The following values are all machine-learning estimates of the named functional's results, rather than calculations or measurements. Some random noise has been added.

The predicted binding energy (positive if they attract) (between neutral defects) for a complex of Bi at the Ge position and the W interstitial in zinc-blende Si₀.₅Ge₀.₅ (ordered alloy), using ML-hybrid DFT (HSE06), is 0.1 eV.
If ML-hybrid DFT (HSE06) is used for a pair made of tantalum substituting for zinc and indium substituting for zinc in zinc telluride (F-43m), the resulting E_bind for neutral pair from neutral constituents (energy cost of separating the pair) is about 0.40 eV.
The entry for the Agᵢ–Fe_In pair in InP records the ML-hybrid DFT (HSE06) E_b for neutral pair from neutral constituents (positive = bound) as 0.3 eV.
Question: For a bismuth atom occupying an oxygen lattice site neighboring a carbon atom occupying an oxygen lattice site (Bi(O)–C(O)) in anatase (TiO₂), what is the binding energy (positive if they attract) (between neutral defects) in ML-hybrid DFT (HSE06)? Answer: 2.0 eV.
Our ML-DFT (r2SCAN) estimate of the relaxed work of adhesion for the Sn (100)/corundum-type Al$_{2}$O$_{3}$ (0001) interface after the addition of hydrogen impurities at 4.3e14 cm⁻² (remark: not checked against measurements) is about 0.03 J/m^2.
In the ML-DFT (r2SCAN) description of the Pt_i defect at the boundary between Ge (001) and a film of Ti$_{5}$Si$_{3}$ (remark: an idealized interface), the dopant segregation energy (positive if the dopant prefers the semiconductor interior to every interface site) is -2.9 eV.
Method: ML-hybrid DFT (HSE06); property: pairing energy (neutral defects, positive = bound); structure: the Mg–Zr complex (MgSi–ZrGe) in zinc blende SiGe (an ordered alloy); value: 1.7 eV.
For the Ta_Ga–Ag_i complex in CuAu-type InGaAs2 (compositionally ordered alloy), we find the ML-hybrid DFT (HSE06) binding energy for neutral pair from neutral constituents (positive if bound) to be 0.69 eV.
Within the ML-hybrid DFT (HSE06) approximation, the complex binding energy (sum of the two neutral formation energies minus that of the neutral pair) for a pair of adjacent defects in 1L-MoS$_{2}$ comprising a single sulfur adatom and the Pt_Mo substitutional defect takes the value 1.30 eV.
Modelling Te on O's site next to interstitial C in ceria (CeO2) (Fm-3m) with ML-hybrid DFT (HSE06), one finds that the association energy (energy cost of separating the pair) for neutral pair from neutral constituents is about 0.7 eV.
Modelling one tantalum atom in an interstitial position located at the Si (001)/V$_{3}$B$_{2}$ boundary (remark: an idealized interface) with ML-DFT (r2SCAN), one finds that the interfacial dopant segregation energy is -2.13 eV.
